Surrogate-model predictions

Compound	Symmetry	Case	Theory	Remark	Result
β-Ga2O3	C2/m	complex of Ag replacing a Ga atom and Zr at a Ga site	ML-HSE06	shallow levels aren't counted	location of ε(+1/0) above the valence band edge 1.1 eV
α-Al2O3	-	nearest-neighbor pair of an extra, interstitial Fe atom and C at an O site	ML-HSE06	shallow levels aren't counted	+2/+1 charge-state transition energy above the VBM 2.96 eV
c-Si	-	substitutional tin on the silicon sublattice paired with an extra, interstitial iron atom	surrogate HSE06	shallow levels aren't counted	+1/0 charge-state transition energy above the VBM 0.79 eV
HfSiO4	I41/amd	P on Si's site next to Sc on Hf's site	surrogate HSE06	shallow levels aren't counted	transition level above valence band (-2/-4) 6.79 eV
α-GaN	-	Fe atom occupying a Ga site next to an extra, interstitial Co atom	ML-HSE06	shallow levels aren't counted	transition level for +1/0 relative to the VBM 2.16 eV
m-HfO2	-	B on Hf's site next to Fe on Hf's site	surrogate HSE06	shallow levels aren't counted	ε(+1/0) referenced to the valence band edge 0.77 eV
3C-SiC	F-43m	Pt_C substitutional defect immediately neighbouring one N atom in place of a host C atom	estimated HSE06	shallow levels aren't counted	E(+1/0) − E_VBM 1.41 eV
α-quartz SiO2	-	Ca occupying one Si site paired with the F interstitial at nearest-neighbour distance	estimated HSE06	shallow levels aren't counted	transition level above valence band (-1/-2) 3.5 eV
wurtzite AlN	-	Li at an interstitial site and the Si_Al substitutional defect side by side	estimated HSE06	shallow levels aren't counted	+2/0 level relative to the VBM 4.53 eV